# Properties predicted by machine learning for materials that may not exist

[ML-r2SCAN+rVV10 with HSE06 band edges] W(110) on LaScO3(010) (orthorhombic perovskite structure): electron barrier = 2.29 eV
[ML-HSE06+D3] Zn16SnGe8Si7N32 in P1: estimated band gap = 3.80 eV
[ML-r2SCAN+rVV10] ScGaBr6 in #8, (100) surface: surface energy = 0.13 J/m2
[ML-r2SCAN] a-ZrO2 covered by Hf3W, interfacial oxygen 4.5 nm⁻² (remark: a learned potential made the glass): unrelaxed work of separation = 3.94 J/m²
[ML-r2SCAN+rVV10] a-TaNbHfOx (Ta:Nb:Hf = 52:27:21) (remark: a learned potential made the glass): density = 6.87 g/cm³
[ML-HSE06] BaSr2(CO3)2F2 in #63, vacancy on the F sublattice (V_F) (remark: further charges may be stable): transition level above valence band (+1/0) = 5.25 eV
[ML-r2SCAN+rVV10] Ca2AuP in #166, temperature: 300: mean lattice thermal conductivity with one isotope of each element at 300 K by the Boltzmann equation in r2SCAN = 1.87 W/(m K)
[ML-r2SCAN] Sr2InTaO6 in #225, (110) surface, from the bulk band edges: ionization energy = 6.47 eV